Estimates, from a fitted model

Columns: ML-estimated bulk modulus [GPa]; ML-estimated thermal conductivity [W/(m K)]; ML-estimated enthalpy of formation [eV/atom]; ML-estimated shear modulus [GPa]
silver(I) phosphide (Pmm2) is 80 32 0.03 24.4
AsC2 is 34 39 0.57 28.0
RbNaO is 36 1.7 -1.31 15.6
Nd$_2$Ge$_3$Pd is 90 10 -0.93 44.7
TiI4O12 is 39 1.3 -0.78 25.6
SrLiInSbAs is 41 1.6 -0.79 25.5
SrYbC$_4$N$_7$ is 62 4.4 -0.58 30.3
EuTe$_{0.1}$W$_{0.9}$O$_4$ is 100 3.3 -2.88 46.3
YGa$_2$Ni$_5$ is 140 18 -0.48 60
C$_2$VSiO$_5$ (P4/nmm) is 53 6.4 -1.91 25.5
SrPtO$_2$ is 110 4.8 -1.89 52
C$_2$InScO$_4$ is 90 4.5 -1.90 34.2
SrSbBrO$_2$ is 44 1.3 -2.21 21.6
Pd2SSeS3 is 31 6.0 -0.25 17.9
Cr2CI is 90 5.0 -0.17 46.4
Y$_2$InNi$_2$ is 79 21 -0.52 36.9
Ce$_3$Co$_6$Si$_5$ is 120 16 -0.72 73
LuAl$_2$In is 76 61 -0.44 43.7
PrBPt is 140 12 -0.80 38.5
SrCo$_{1.93}$Ni$_{0.07}$As$_2$ is 65 13 -0.62 37.2
La$_2$Cu$_2$CBr$_2$O$_6$ is 64 2.2 -2.20 29.0
CsHBr2 is 11 0.65 -1.34 5.1
TbN$_2$ is 160 11 -1.11 93
Na$_2$Mg$_4$Cr$_2$Te$_6$O$_{23}$ is 100 2.1 -1.90 56
diyttrium triselenide is 55 2.6 -2.14 25.8
Cr$_2$BPd (P6$_3$/mmc) is 210 12 -0.22 94
Fe4B5 is 240 26 -0.31 140
BAs0.2Sb0.8 is 120 130 0.10 94
Ba$_{0.85}$C$_{0.15}$H$_2$ is 28 1.8 -0.56 14.4
CaZr$_{0.11}$Si$_{1.89}$O$_5$ is 130 3.3 -3.31 62
Cu$_4$C$_3$ is 100 9 0.48 43.2
Eu$_2$FeH$_6$ is 50 4.4 -0.59 34.4